Surrogate-model predictions

Within ML-estimated r²SCAN+rVV10, the Er2O2Se(01-11) [P-3m1]/MgNb2O6(100) [Pbcn] interface is found to have an interface separation energy of 0.86 J/m2. Within ML-estimated r²SCAN+rVV10, the Pt2Ge(10-10) [P-62m]/Ti3Al(0001) [P6_3/mmc] interface is found to have an interface separation energy of 4.59 J/m2.